* LuScCl6 (R-3): ML-DFT (r2SCAN) electron band mass 3.8 m₀
* Zn(ClO2)2 (#113): ML-r2SCAN+rVV10 electron band mass 1.37 m₀
* Y3Tl2Cu3HgGeTe10 (#121): ML-r2SCAN+rVV10 electron band mass 0.37 m₀
* YV(PO4)2(SeO4) (Cc): ML-DFT (r2SCAN) electron band mass 4.2 m₀
* SmLu3O6 (Ia-3): ML-HSE06 with spin-orbit coupling where it matters, over all directions electron band mass 0.48 m₀
* CsH2BrCl2 (#11): ML-r2SCAN+rVV10 electron band mass 0.53 m₀
* high-pressure orthorhombic FeP4: ML-DFT (r2SCAN) electron band mass 1.04 m₀
* ordered Hg0.5Zn0.5Se (#72): ML-DFT (r2SCAN) electron band mass 0.122 m₀
* Li3ReH6 (P-31c): ML-DFT (r2SCAN) electron band mass 1.31 m₀
* Be2ZnCd6Hg3Se12 (#119): ML-DFT (r2SCAN) electron band mass 0.102 m₀
* Y3CuGeSe7 (#173): ML-DFT (r2SCAN) electron band mass 0.55 m₀
* Au2S3 (C222), carriers: electrons: ML-HSE06 with spin-orbit coupling where it matters, over all directions electron band mass 0.54 m₀
* O12H10I3N2Sb (P-1): ML-r2SCAN+rVV10 electron band mass 2.25 m₀
* YFeTeO6 (#6): ML-DFT (r2SCAN) electron band mass 6.4 m₀
* PbCPO6Cl3 (#6): ML-r2SCAN+rVV10 electron band mass 1.34 m₀
* GdLaTeO6 (#163): ML-r2SCAN+U electron band mass 0.77 m₀
* C14H4N4F6 (P-1): ML-r2SCAN+rVV10 electron band mass 4.2 m₀
* BeGa2GeN4 (#121): ML-r2SCAN+rVV10 electron band mass 0.262 m₀
* Li2Te4As4S3 (#174): ML-r2SCAN, over all directions electron band mass 0.29 m₀
* SnBSe3 (#1): ML-r2SCAN+rVV10 electron band mass 0.56 m₀
* Sc11Sb3O24 (#1): ML-DFT (r2SCAN) electron band mass 1.50 m₀
* Y3W2SbO12 (Pc): ML-DFT (r2SCAN) electron band mass 3.5 m₀
* CsNa2Pb2Br7 (#139): ML-r2SCAN+rVV10 electron band mass 0.32 m₀
* K3NaHf2O6 (#12): ML-DFT (r2SCAN) electron band mass 0.90 m₀